Surrogate-model predictions

formula & method & remark & result \\
\hline
P3_121 AlPO4(0001) with a Pm-3m NdCd(111) overlayer & surrogate r2SCAN+rVV10 & this method failed a lab check: work of separation & work of interfacial separation 2.18 J m⁻² \\
P6422 TaSi2(10-11) on P2/c ScNbO4(010) & surrogate r2SCAN+rVV10 & this method failed a lab check: work of separation & work of interfacial separation 1.2 J m⁻² \\
Fm-3m TbAs(100) on I-42d MgSiAs2(101) & surrogate r2SCAN+rVV10 & this method failed a lab check: work of separation & work of interfacial separation 0.93 J m⁻² \\
P4_2/mnm SnO2(110) with a F-43m CdTe(110) overlayer & surrogate r2SCAN+rVV10 & - & work of interfacial separation 0.93 J m⁻² \\
Cr(110) on NbC(110) (rock salt structure) & surrogate r2SCAN+rVV10 & this method has passed no lab check, and failed one on pairs that react & work of separation (WoS) 4.35 J m⁻² \\
I4/mmm VNi3(101) with a Pm-3m TbMg(110) overlayer & surrogate r2SCAN+rVV10 & - & work of interfacial separation 3.55 J m⁻² \\
Pbcn Rh2O3(010) on I4/mmm Bi2O2Te(112) & surrogate r2SCAN+rVV10 & - & work of interfacial separation 1.49 J m⁻² \\
C2/m TiO(001) with a Pm-3m TbHg(110) overlayer & surrogate r2SCAN+rVV10 & - & work of interfacial separation 2.48 J m⁻² \\
I4/mcm TiSb2(101) on Fm-3m CaO(100) & surrogate r2SCAN+rVV10 & this method failed a lab check: work of separation & work of interfacial separation 0.84 J m⁻² \\
P63/mmc Ti(10-11) on Pnma SrCO3(001) & surrogate r2SCAN+rVV10 & this method failed a lab check: work of separation & work of interfacial separation 1.59 J m⁻² \\
Pnma TlAgTe(100) with a Cmcm ZrSi2(021) overlayer & surrogate r2SCAN+rVV10 & this method failed a lab check: work of separation & work of interfacial separation 0.93 J m⁻² \\
P6_422 TaSi2(0001) with a Fm-3m ScSb(100) overlayer & surrogate r2SCAN+rVV10 & - & work of interfacial separation 2.06 J m⁻² \\
P6/mmm MgB2(10-10) with an Ibam V6Si5(011) overlayer & surrogate r2SCAN+rVV10 & - & work of interfacial separation 4.54 J m⁻² \\
R32 Ni3Se2(01-12) with a Pm-3m TmAu(110) overlayer & surrogate r2SCAN+rVV10 & - & work of interfacial separation 2.27 J m⁻² \\
P-3m1 CaMg2Sb2(0001) with a Fm-3m PbF2(110) overlayer & surrogate r2SCAN+rVV10 & - & work of interfacial separation 0.99 J m⁻² \\
Cmcm TiSi2(010) with a P6_3/mmc Co(10-10) overlayer & surrogate r2SCAN+rVV10 & - & work of interfacial separation 4.6 J m⁻² \\